face-centered cubic palladium, dilute As dopant by ML-r2SCAN -> heat of solution from its element -0.95 eV
fcc rhodium, dilute V dopant by ML-r2SCAN -> heat of solution from its element -1.73 eV
magnesium (Mg) (space group P6/mmm), dilute Nb dopant by ML-r2SCAN -> heat of solution from its element 1.24 eV
vanadium (V) (space group Im-3m), dilute Sb dopant by ML-r2SCAN -> heat of solution from its element -0.88 eV
copper (Cu) (space group Fm-3m), dilute Ca dopant by ML-r2SCAN -> heat of solution from its element 1.51 eV
silver (Ag) (space group P63/mmc), dilute Cu dopant by ML-r2SCAN -> heat of solution from its element 0.44 eV
bismuth (Bi) (space group R-3m), dilute Ni dopant by ML-r2SCAN+rVV10 -> heat of solution from its element 1.80 eV
iridium (Ir) (space group Fm-3m), dilute Co dopant by ML-r2SCAN -> heat of solution from its element 0.12 eV
Nb (space group P63/mmc), dilute Ge solute by ML-r2SCAN -> heat of solution from its element -1.12 eV
nickel (Ni) (space group Im-3m), dilute Y dopant by ML-r2SCAN -> heat of solution from its element 0.65 eV
titanium (Ti) (space group P63/mmc), dilute Ag dopant by ML-r2SCAN -> heat of solution from its element 0.43 eV
bcc tantalum, dilute Hf dopant by ML-r2SCAN -> heat of solution from its element 0.50 eV
W (space group Im-3m), dilute Hf solute by ML-r2SCAN -> heat of solution from its element -0.17 eV